Output of a DFT surrogate for materials that may not exist:

[ML-HSE06] InAlO3 [P63/mmc], Ni on O's site (remark: further charges may be stable): donor level (+/0) above Ev = 2.72 eV
[ML-r²SCAN+rVV10 with HSE06 band edges] fcc copper(111)/chalcopyrite copper aluminum ditelluride (110) Schottky contact (remark: this method failed a lab check): electron Schottky barrier = 1.22 eV
[ML-r²SCAN+rVV10] Bi(0001) on BaO-ended BaZrO3(001) (cubic perovskite structure) (remark: this method failed a lab check): interface separation energy = 0.32 J m-2
[ML-r²SCAN+rVV10 with HSE06 band edges] zircon-structured yttrium orthovanadate (110)/scandium trialuminide (111) interface: electron Schottky barrier = 0.28 eV
[ML-r2SCAN] tetragonal LaMnFe [No. 139]: predicted energy band gap = 0.00 eV
[ML-r2SCAN] tetragonal CdFeMoPd4Au2 [No. 129]: shear modulus = 51 GPa
[ML-r²SCAN+rVV10 with HSE06 band edges] rock-salt indium monotelluride (111)/tetragonal SrAu2O4(112) Schottky contact (remark: this method failed a lab check): electron Schottky barrier = 1.19 eV
[an ML model of the study of a defect (r²SCAN, against HSE06's band edges)] cubic GaAl3P4 [No. 215], scandium replacing aluminum (remark: further charges may be stable): defect formation energy for a midgap Fermi level, minimized over the allowed atomic chemical potentials = 1.65 eV
[ML-r2SCAN] (11-1)-oriented monoclinic SrWO4 surface [No. 13], from the bulk band edges: valence band maximum below the vacuum level = 7.42 eV
[ML-HSE06] Be2TiO4 [Fddd], (311) surface, from the bulk band edges: valence band maximum below the vacuum level = 8.72 eV
[an ML model of a dielectric-dependent hybrid + spin-orbit coupling] KTa0.5Sb0.5O3/Sr0.5Ca0.5ZrO3 on Ba0.5Pb0.5Hf0.75Ge0.25O3(001) (remark: this method failed a lab check): CBO (Sr0.5Ca0.5ZrO3 relative to KTa0.5Sb0.5O3) = 1.32 eV
[ML-r²SCAN+rVV10] monolayer SnSe2 on Ti3C2Cl2: energy per unit area to separate the interface into unrelaxed slabs = 0.23 J m-2
[ML-r2SCAN] triclinic AlTe [No. 1]: heat of formation = -0.43 eV/atom
[ML-r²SCAN with HSE06's shift] amorphous La61Ta26B13 oxide (remark: a learned potential made the glass; this method failed a lab check): predicted Tauc gap = 5.19 eV
[ML-r2SCAN] triclinic In2TeS5 [No. 1] (remark: without LO-TO splitting): top zone-centre optical mode = 379 1/cm
[ML-r2SCAN] orthorhombic RhYPdAu [No. 38]: Drude plasma frequency = 3.88 eV